These calculated values have been blurred a little, so none is exact

- silicon, nearest-neighbor pair of substitutional N on the Si sublattice and substitutional Au on the Si sublattice: approximate HSE06 binding energy (positive if they attract) (Fermi level at mid-gap) 1.74 eV
- 2H-WSe2 (space group P63/mmc), O on Se's site next to P on Se's site: approximate HSE06 binding energy (positive if they attract) (Fermi level at the conduction band's bottom) 0.03 eV
- C (space group Fd-3m), Sn on the C sublattice paired with one Be atom in place of a host C atom at nearest-neighbour distance: approximate HSE06 binding energy of the 0 complex 6.63 eV
- anatase TiO2, aluminum replacing a titanium atom paired with niobium on the titanium site: approximate HSE06 binding energy at E_F = mid-gap 0.21 eV
- 4H-SiC, Sc replacing a Si atom beside O replacing a C atom: approximate HSE06 binding energy (positive if they attract) (O_C(+1) + Sc_Si(-1) → O_C–Sc_Si(0)) 1.93 eV
- hafnon, HfSiO4, nearest-neighbor pair of substitutional Ti on the Hf sublattice and P replacing a Si atom: approximate HSE06 binding energy (attraction positive) for P_Si(-1) + Ti_Hf(-2) → P_Si–Ti_Hf(-3) 0.22 eV
- bulk 2H-WS2, complex of a N atom occupying a S site and Nb in place of one W atom: approximate HSE06 fixed-charge binding energy for N_S(0) + Nb_W(-1) → N_S–Nb_W(-1) -0.21 eV
- α-SnO, In on Sn's site next to a vacancy of Sn: approximate HSE06 binding energy (positive if they attract) (Fermi level at mid-gap) -0.22 eV
- bixbyite In2O3, C on O's site next to Sn on In's site: approximate HSE06 binding energy for all-neutral constituents 0.48 eV
- hexagonal La2O3 (space group P-3m1), complex of a N_O substitution and silicon replacing a lanthanum atom: approximate HSE06 (remark: N_O–Si_La(+6) may not be converged; the host may rearrange around N_O(+5); N_O(+5) may not be converged) energy released by the reaction N_O(+5) + Si_La(+1) → N_O–Si_La(+6) 0.8 eV
- α-Al2O3 (space group R-3c), complex of the Ca-on-Al substitution and Zn substituting for Al at nearest-neighbour separation: approximate HSE06 charge-neutral pair binding energy 0.9 eV
- HfZrO4 (space group Pc), nearest-neighbor pair of W at a Hf site and substitutional Ga on the Hf sublattice, an ordered alloy: approximate HSE06 (remark: some electrons of Ga_Hf–W_Hf(-7) may be the host's own; Ga_Hf–W_Hf(-7) may not be converged; the host may rearrange around Ga_Hf–W_Hf(-7); some electrons of Ga_Hf(-3) may be the host's own; the host may rearrange around Ga_Hf(-3); some electrons of W_Hf(-4) may be the host's own; a level of Ga_Hf–W_Hf may be missing) binding energy of the pair in charge state -7 -0.45 eV
- wurtzite GaN, Al_Ga-N_i pair: approximate HSE06 energy gain upon Al_Ga(0) + N_i(-1) → Al_Ga–N_i(-1) 0.1 eV
- monoclinic Ga2O3, Fe_Ga substitutional defect next to the Sn_Ga substitutional defect: approximate HSE06 binding energy (positive if they attract) (Fermi level at the conduction band's bottom) 0.26 eV
- h-BN (space group P63/mmc), C_N-Si_B pair: approximate HSE06 stabilization energy of the pair in C_N(0) + Si_B(+1) → C_N–Si_B(+1) 0.65 eV
- wurtzite BeO (space group P63mc), vacancy left by a missing O atom next to one F atom in place of a host O atom: approximate HSE06 binding energy (positive if they attract) (F_O(+1) + v_O(0) → F_O–v_O(+1)) 0.29 eV